K2Nb2P2S11 [P21/m] by ML-r2SCAN+rVV10 → distance to the next conduction band 0.00 eV
PtI2 [R-3m] by ML-r2SCAN+rVV10 → distance to the next conduction band 0.30 eV
SbNSe₂Cl₆ [Immm, No. 71] by ML-r2SCAN+rVV10 → distance to the next conduction band 0.23 eV
MgSe₃ [P-42₁m, No. 113] by ML-r2SCAN+rVV10 → distance to the next conduction band 0.11 eV